Neural-network predictions for real and hypothetical materials.

Ga in the Au matrix (T = 700 K) / ML-DFT (r2SCAN) / Gibbs energy of GB segregation: -0.29 eV
Nb in the Au matrix (T = 600 K) / ML-DFT (r2SCAN) / Gibbs energy of GB segregation: -0.20 eV
Tl in Al at 800 K / ML-DFT (r2SCAN) / Gibbs energy of GB segregation: -0.74 eV
F in Pd at 450 K / ML-DFT (r2SCAN) / Gibbs energy of GB segregation: -0.74 eV
Se in the Ir matrix (T = 550 K) / ML-DFT (r2SCAN) / Gibbs energy of GB segregation: -1.42 eV
La in the Ni matrix (T = 450 K) / ML-DFT (r2SCAN) / Gibbs energy of GB segregation: -2.20 eV
Mg in the Ir matrix (T = 500 K) / ML-DFT (r2SCAN) / Gibbs energy of GB segregation: -0.44 eV
Y in the Al matrix (T = 550 K) / ML-DFT (r2SCAN) / Gibbs energy of GB segregation: -0.93 eV
V in the Ni matrix (T = 750 K) / ML-DFT (r2SCAN) / Gibbs energy of GB segregation: -0.18 eV
Mn in the Cu matrix (T = 850 K) / ML-DFT (r2SCAN) / Gibbs energy of GB segregation: -0.23 eV
Rh in the Ru matrix (T = 500 K) / ML-DFT (r2SCAN) / Gibbs energy of GB segregation: -0.19 eV
Ti in the Au matrix (T = 600 K) / ML-DFT (r2SCAN) / Gibbs energy of GB segregation: -0.13 eV
Cl in the Mo matrix (T = 750 K) / ML-DFT (r2SCAN) / Gibbs energy of GB segregation: -2.22 eV
H in the W matrix (T = 450 K) / ML-DFT (r2SCAN) / Gibbs energy of GB segregation: -1.46 eV
O in the Ni matrix (T = 500 K) / ML-DFT (r2SCAN) / Gibbs energy of GB segregation: -1.32 eV
Nb in Co at 800 K / ML-DFT (r2SCAN) / Gibbs energy of GB segregation: -0.54 eV
Mg in the Al matrix (T = 450 K) / ML-DFT (r2SCAN) / Gibbs energy of GB segregation: -0.34 eV
Ir in the Ni matrix (T = 450 K) / ML-DFT (r2SCAN) / Gibbs energy of GB segregation: -0.22 eV
Tl in the Cu matrix (T = 450 K) / ML-DFT (r2SCAN) / Gibbs energy of GB segregation: -0.76 eV
Pd in Ta at 750 K / ML-DFT (r2SCAN) / Gibbs energy of GB segregation: -0.52 eV
Hg in Cu at 450 K / ML-DFT (r2SCAN) / Gibbs energy of GB segregation: -0.54 eV
Ru in the Au matrix (T = 600 K) / ML-DFT (r2SCAN) / Gibbs energy of GB segregation: -0.10 eV
Tc in Mo at 700 K / ML-DFT (r2SCAN) / Gibbs energy of GB segregation: -0.36 eV
Au in the Ta matrix (T = 550 K) / ML-DFT (r2SCAN) / Gibbs energy of GB segregation: -0.55 eV
Se in the Co matrix (T = 400 K) / ML-DFT (r2SCAN) / Gibbs energy of GB segregation: -0.83 eV
V in Ta at 600 K / ML-DFT (r2SCAN) / Gibbs energy of GB segregation: -0.36 eV
Pt in the Au matrix (T = 900 K) / ML-DFT (r2SCAN) / Gibbs energy of GB segregation: -0.06 eV
Ca in Pd at 700 K / ML-DFT (r2SCAN) / Gibbs energy of GB segregation: -0.54 eV
S in the Cu matrix (T = 500 K) / ML-DFT (r2SCAN) / Gibbs energy of GB segregation: -1.00 eV
Ba in the Ru matrix (T = 550 K) / ML-DFT (r2SCAN) / Gibbs energy of GB segregation: -1.93 eV
Br in the Ti matrix (T = 600 K) / ML-DFT (r2SCAN) / Gibbs energy of GB segregation: -0.54 eV
Si in the Ni matrix (T = 500 K) / ML-DFT (r2SCAN) / Gibbs energy of GB segregation: -0.41 eV